Rough figures, taken from calculations and perturbed at random

GaN (P63mc), W migration by the interstitial mechanism, wurtzite, charge +2, unpaired electrons: 2 by approximate HSE → E<sub>m</sub> in the (0 0 1) plane 1.63 eV